Surrogate-model predictions for real and hypothetical materials (not simulated directly)

We ran ML-HSE06+SOC on the AlxGa1−xAs (x = 0.6875)/AlAs1−xPx (x = 0.3125) heterojunction (substrate: GaAs0.9375P0.0625(001)) (remark: this method failed a lab check) and found that its hole barrier from the first layer into the second is 0.32 eV. We ran ML-r2SCAN+U and HSE06 on Mn2ZrSnO6 in R3 and found that its static permittivity is 17.8. We ran ML-r2SCAN+rVV10 on Im-3m Li(100) on Pm-3m KMgF3(100) (remark: this method failed a lab check) and found that its work of separation is 0.55 J/m². When a (11-2)-oriented surface of intermetallic Y2GaSn2 in C2/m is calculated with ML-r2SCAN, the surface energy is 0.82 J/m². When chromium nickel fluoride (Cr7NiF16) in R3m is calculated with ML-r2SCAN, the estimated band gap is 0.71 eV. When BiRhTe4 in bilayer form is calculated with ML-r2SCAN+rVV10 (remark: this method failed a lab check), the work of separation is 0.496 J/m². We ran ML-RPBE on the (100) surface of MnO2 in P42/mnm and found that its adsorption energy of H by RPBE is -1.55 eV. When a film of VB on AlGaAs2(001) is calculated with ML-r2SCAN, the interface energy is 2.28 J/m².